## amorphous Si60B40 oxynitride with 62% N
ML-r2SCAN results
remark: a learned potential made the glass
static dielectric constant: 5.86

## amorphous Ni47Si27Al26 oxynitride with 31% N
ML-r2SCAN results
remark: a learned potential made the glass
static dielectric constant: 9.9

## a-SiO2-B2O3-CaO-Al2O3 (molar ratio 58.8:14.7:23.5:2.9)
ML-r2SCAN results
remark: a learned potential made the glass
static dielectric constant: 5.77

## a-Si0.32B0.31N0.18H0.19 (2.310 g/cm3)
ML-r2SCAN results
remark: a learned potential made the glass
static dielectric constant: 13.0